Ni3Al/a-Al2O3 interface by ML-DFT (r2SCAN) (remark: a learned potential made the glass; this method failed a lab check) -> gate electrode EWF 4.26 eV
CoIn/a-HfO2 interface, with 4.5 interfacial O atoms per nm² by ML-DFT (r2SCAN) (remark: a learned potential made the glass; this method failed a lab check) -> gate electrode EWF 4.69 eV
largely disordered Sc3Os/a-HfSiO4 interface by ML-DFT (r2SCAN) (remark: a learned potential made the glass; this method failed a lab check) -> gate electrode EWF 3.70 eV
largely disordered Hf3Be on amorphous HfO2 by ML-DFT (r2SCAN) (remark: a learned potential made the glass; this method failed a lab check) -> gate electrode EWF 3.54 eV
NbNi/a-Al2O3 interface by ML-DFT (r2SCAN) (remark: a learned potential made the glass; this method failed a lab check) -> gate electrode EWF 4.03 eV
crystalline Sc3Ti/a-Al2O3 interface by ML-DFT (r2SCAN) (remark: a learned potential made the glass; this method failed a lab check) -> gate electrode EWF 3.35 eV
crystalline TiZrN2 on amorphous HfSiO4 with 2 O/nm² between them by ML-DFT (r2SCAN) (remark: a learned potential made the glass; this method failed a lab check) -> gate electrode EWF 4.51 eV
crystalline Ti3WN4/a-HfO2 interface by ML-DFT (r2SCAN) (remark: a learned potential made the glass; this method failed a lab check) -> gate electrode EWF 3.70 eV
crystalline RuW/a-Al2O3 interface by ML-DFT (r2SCAN) (remark: a learned potential made the glass; this method failed a lab check) -> gate electrode EWF 4.51 eV
Fe/a-HfO2 interface by ML-DFT (r2SCAN) (remark: a learned potential made the glass; this method failed a lab check) -> gate electrode EWF 4.17 eV
Zn3Sb/a-ZrO2 interface by ML-DFT (r2SCAN) (remark: a learned potential made the glass; this method failed a lab check) -> gate electrode EWF 4.00 eV
crystalline CuVN2/a-Al2O3 interface, with 2 interfacial O atoms per nm² by ML-DFT (r2SCAN) (remark: a learned potential made the glass; this method failed a lab check) -> gate electrode EWF 4.64 eV